Estimates, from a fitted model

Columns: ML-estimated dielectric constant; ML-estimated Debye temperature Θ_D [K]; ML-estimated Young's modulus [GPa]; ML-estimated shear modulus G [GPa]
CuO₈Ta₂Zr, 30.4 433 193 73
CdLa₂O₆Ti, 32.2 407 164 62
Mn5SiO9, 13.1 523 146 58
Bi₄IInO₇, 32.9 214 71 29
K0.15Li2.85B0.059SbO4.089, 10.2 527 126 51
orthorhombic K₁.₉₉₆H₀.₀₀₄O₂ (No. 64), 6.8 292 35.2 13
Li₃.₁₂PO₃.₆₈Se₀.₃₂, 6.6 565 88 37
SBi8O15 (P21/m), 38.1 216 64 25
CrPb₀.₃Hg₂.₇Ge₂O₈, 12.4 264 78 30
Ba₂C₂O₇Sr, 9.5 317 65 26
BaF₆Pd, 7.0 261 55 21
Nd₀.₅₆Ce₀.₄₄Se₁.₈₅, 22.7 239 85 34
PbSn₀.₃₄Ti₀.₆₆O₃, 532 306 118 47
Cl₃GeTl, 14.5 132 16.7 6.5
Sr2TbTa0.25Nb0.75Ce0.018O6.04 (I4/m), 29.6 428 180 70
H₆OZr₂, 18.9 525 128 52
Co2Mn2O9Ta2, 15.8 421 156 59
B₃Cu₄LaO₁₀, 9.2 451 115 43
Mg₂O₁₈SiV₄Zn₄, 9.1 488 122 45
GdCd₄Fe₀.₆Bi₂.₄O₁₀, 22.4 290 94 36
Lu₂Ir₂O₂.₈S₄.₂, 16.1 255 135 52
AlHO₄Sr₃, 13.5 434 129 53
Br₃O₉Pr, 9.4 254 46.7 18
BrC₁₀Fe₃O₉, 4.81 306 32.9 13